Estimated by a model fitted to DFT

compound; theory; remark; result
hexagonal Mg(101̄0)/rhombohedral TlBiS₂(0001); ML-r2SCAN+rVV10; this method failed a lab check: work of separation; work of separation per unit area 0.33 J/m2
face-centered cubic Au(100)/cubic Fe₄N(100); ML-r2SCAN+rVV10; -; work of separation per unit area 3.9 J/m2
B1 ErAs(100)/tetragonal MnAl(001); ML-r2SCAN+rVV10; -; work of separation per unit area 2.53 J/m2
body-centered cubic Na(111)/hexagonal MoS₂(0001); ML-r2SCAN+rVV10; this method failed a lab check: work of separation; work of separation per unit area 0.8 J/m2
tetragonal V₈N(110)/tetragonal InGaSb₂(112) [zincblende (110)]; ML-r2SCAN+rVV10; this method failed a lab check: work of separation; work of separation per unit area 2.8 J/m2
rutile-type IrO₂(110)/cubic MgAu(110); ML-r2SCAN+rVV10; -; work of separation per unit area 2.93 J/m2
hexagonal WB₂(0001)/tetragonal Ba₄As₂O(001); ML-r2SCAN+rVV10; this method failed a lab check: work of separation; work of separation per unit area 1.59 J/m2
Pm-3n V3Si(111) on P4/mmm NbRu(110); ML-r2SCAN+rVV10; -; work of separation per unit area 4.66 J/m2
orthorhombic BaZnOS(010)/tetragonal MgSiAs₂(101); ML-r2SCAN+rVV10; -; work of separation per unit area 0.67 J/m2
Ce(001)–ZrO2-terminated BaZrO₃(001) interface; ML-r2SCAN+rVV10; this method failed a lab check: a work of adhesion's change between two substrates; interface separation energy 1.59 J/m2
Na(110)–LaScO₃(100) interface; ML-r2SCAN+rVV10; this method failed a lab check: a work of adhesion's change between two substrates; interface separation energy 0.68 J/m2
tetragonal VNi₃(112)/Th3P4-type Th₃Sb₄(110); ML-r2SCAN+rVV10; this method failed a lab check: work of separation; work of separation per unit area 2.67 J/m2
cementite-type Cr₃C(011)/MAX-phase V₂GaC(0001); ML-r2SCAN+rVV10; -; work of separation per unit area 5.58 J/m2
fcc Cu(110)/rock-salt NbN(100); ML-r2SCAN+rVV10; -; work of separation per unit area 1.99 J/m2
I41/amd Mo2N(001) on Pbcn Rh2S3(100); ML-r2SCAN+rVV10; this method failed a lab check: work of separation; work of separation per unit area 2.43 J/m2
Imma NiFe2O4(100) [spinel (110)] on R3m CsGeI3(11-20); ML-r2SCAN+rVV10; -; work of separation per unit area 0.56 J/m2
orthorhombic HfSi₂(010)/inverse perovskite Ti₃AlN(100); ML-r2SCAN+rVV10; -; work of separation per unit area 3.52 J/m2
La(111)–baddeleyite-structured HfO₂(111) interface; ML-r2SCAN+rVV10; this method failed a lab check: a work of adhesion's change between two substrates; interface separation energy 1.67 J/m2
Pm-3m Sc3InN(100) on Pm-3m VTc(110); ML-r2SCAN+rVV10; -; work of separation per unit area 3.64 J/m2
orthorhombic Pd₇Se₄(010)/ζ-Fe2N-type W₂C(010); ML-r2SCAN+rVV10; -; work of separation per unit area 3.65 J/m2
β-BeO₂H₂(011)/orthorhombic Ca₂Ge(001); ML-r2SCAN+rVV10; -; work of separation per unit area 0.73 J/m2
hexagonal Ti(0001)/MgCu2-type ScNi₂(100); ML-r2SCAN+rVV10; -; work of separation per unit area 4.23 J/m2
body-centered cubic W(110)/δ-TaNi₃(010); ML-r2SCAN+rVV10; -; work of separation per unit area 5.32 J/m2
cubic Yb(100)/cubic RuSe₂(100); ML-r2SCAN+rVV10; this method failed a lab check: work of separation; work of separation per unit area 1.99 J/m2
I-42m Cu2ZnGeS4(001) on P4/mbm RbAlF4(001); ML-r2SCAN+rVV10; -; work of separation per unit area 0.22 J/m2
TiO₂(110) [P4₂/mnm]/orthorhombic YCuS₂(100); ML-r2SCAN+rVV10; -; work of separation per unit area 1.37 J/m2
cubic NbO(100)/cubic NbRuSb(110); ML-r2SCAN+rVV10; this method failed a lab check: work of separation; work of separation per unit area 3.23 J/m2
Bi(0001)–W₂B(101) interface; ML-r2SCAN+rVV10; this method has passed no lab check, and failed one on pairs that react; interface separation energy 1.88 J/m2
Cmcm CaAg(001) on Fm-3m Au(111); ML-r2SCAN+rVV10; -; work of separation per unit area 2.38 J/m2
tetragonal NbP(101)/cubic InP(110); ML-r2SCAN+rVV10; this method failed a lab check: work of separation; work of separation per unit area 1.91 J/m2
Pnma Ni3B(010) on C2/c MgGeO3(110); ML-r2SCAN+rVV10; this method failed a lab check: work of separation; work of separation per unit area 1.47 J/m2
fcc Cu(100)/hexagonal ZrB₂(101̄1); ML-r2SCAN+rVV10; -; work of separation per unit area 3.26 J/m2